## Ra3Mg3Te5O21 (P2/m)
ML-r2SCAN meta-GGA results
remark: without LO-TO splitting
ω_max(Γ): 787 cm⁻¹

## Mn11TiZr (Cm, No. 8)
ML-r2SCAN meta-GGA results
remark: without LO-TO splitting
ω_max(Γ): 333 cm⁻¹

## Cu3Tl2Tm2RbS8 (C2, No. 5)
ML-r2SCAN meta-GGA results
remark: without LO-TO splitting
ω_max(Γ): 337 cm⁻¹

## AuAg3O2 (P4_2/mnm, No. 136)
ML-r2SCAN meta-GGA results
remark: without LO-TO splitting
ω_max(Γ): 575 cm⁻¹

## ZnBa35O36 (P3m1, No. 156)
ML-r2SCAN meta-GGA results
remark: without LO-TO splitting
ω_max(Γ): 462 cm⁻¹

## CdV4Tl3LiO13 (P2_1, No. 4)
ML-r²SCAN+U results
remark: without LO-TO splitting
ω_max(Γ): 964 cm⁻¹

## AuNiAgF6 (P-31c, No. 163)
ML-r²SCAN+U results
remark: without LO-TO splitting
ω_max(Γ): 465 cm⁻¹

## Ga4ZnLa (P1, No. 1)
ML-r2SCAN meta-GGA results
remark: without LO-TO splitting
ω_max(Γ): 236 cm⁻¹

## YBr3 (P63/m)
ML-r²SCAN+rVV10 results
remark: without LO-TO splitting
ω_max(Γ): 199 cm⁻¹

## AlGaZnSiSb4 (I-4, No. 82)
ML-HSEsol results
remark: without LO-TO splitting
ω_max(Γ): 372 cm⁻¹

## Na3SbSeO7 (Cc, No. 9)
ML-r2SCAN meta-GGA results
remark: without LO-TO splitting
ω_max(Γ): 828 cm⁻¹

## Pt5Ge (Cmmm, No. 65)
ML-r2SCAN meta-GGA results
remark: without LO-TO splitting
ω_max(Γ): 210 cm⁻¹